Formula; Symmetry; Case; Theory; Remark; Transition level below conduction band (+1/0) [eV]
As2O5; P41212; As vacancy; ML-r²SCAN with HSE06 band edges; further charges may be stable; 1.86
Li2PdO2; Immm, #71; Co at the O position (Co_{O}); ML-HSE; further charges may be stable; 2.32
WS2 (tungsten(IV) sulfide); R3m, #160; Cl at the S position (Cl_{S}); ML-DD-RSH-CAM; further charges may be stable; 0.37
InClF2; C2221, #20; vacant Cl site (Va_{Cl}); ML-HSE; further charges may be stable; 0.80
MgCd3O4; P-43m, #215; H interstitial (H_{i}); ML-DD-RSH-CAM; further charges may be stable; 0.17
IrPS; P213, #198; F at the S position (F_{S}); ML-DD-RSH-CAM; further charges may be stable; 0.75
SrHfO3; Pnma; F on O's site; ML-r²SCAN with HSE06 band edges; further charges may be stable; 0.06
Sr3SiO; Pnma; As on Si's site; ML-r²SCAN+rVV10 with HSE06 band edges; further charges may be stable; 0.01